Machine-learning estimates, not calculations

According to ML-estimated DFT-HSE06, F on C's site next to In on Si's site in 4H-SiC (P63mc) (remark: shallow levels aren't counted) has a charge-state transition level (-/0) referenced to the VBM of 3.13 eV.